Rough figures, taken from calculations and perturbed at random.

Question: For an interfacial In_Ge or In_Si defect in the Si₀.₇₅Ge₀.₂₅/Si(001) heterostructure (1.69×10¹⁴ cm⁻²) (remark: the alloy is an ordered stand-in), what is the segregation energy (from the interior of Si0.75Ge0.25) in approximate HSE06? Answer: 0.04 eV.
The lowest energy found relative to the nearest pair (charge +2, 3.92 Å apart) obtained with approximate r2SCAN for the fluorine–fluorine complex (F_O–F_O) in tetragonal strontium titanium oxide (remark: sensitive to the host's soft mode; the perfect host can distort, which the reference lacks) is 0.0 eV.
Approximate r2SCAN activation energy of diffusion for vacancy-mediated tantalum diffusion on the gold sublattice in gold (Au): 1.96 eV.
The predicted segregation energy (from the interior of In0.5Ga0.5As) for the fluorine interstitial at the interface between In₀.₅Ga₀.₅As and the InP(001) substrate (0.72×10¹⁴ cm⁻²), using approximate r2SCAN, is -0.3 eV.
Approximate r2SCAN lowest energy found relative to the nearest pair (charge -1, 3.73 Å apart) for the fluorine–calcium complex (F_O–Ca_Hf) in monoclinic hafnium dioxide (P2₁/c, monoclinic): about 0.61 eV.
Within the approximate r2SCAN+rVV10 with HSE06 band edges approximation, the conduction offset (film less substrate) for the trigonal cadmium metaarsenate (101̄2)/silica (001) [I4̄2d] heterojunction takes the value -3.0 eV.
The approximate r2SCAN+rVV10 with HSE06 band edges number for the conduction offset (film less substrate) of P4/nmm BaHfN2(001) on Fd-3m MgAl2O4(100) is -1.45 eV.
Estimated transition level above valence band (0/-1) for Ti on Al's site next to Zn on Al's site in wurtzite AlN (P63mc) (approximate r2SCAN): 3.61 eV.
Here the segregation energy (from the interior of Si) for Al in place of Ge or Si at the interface of Si0.5Ge0.5 on Si(001) (0.84×10¹⁴ per cm²) (remark: the alloy is an ordered stand-in) is given by approximate r2SCAN as about -0.31 eV.
Going by approximate r2SCAN, the unrelaxed work of separation for the a-HfO₂/crystalline Ti₃HfC₄ interface, with 2 O/nm² at the interface (remark: a learned potential made the glass) should be 3.98 J/m².
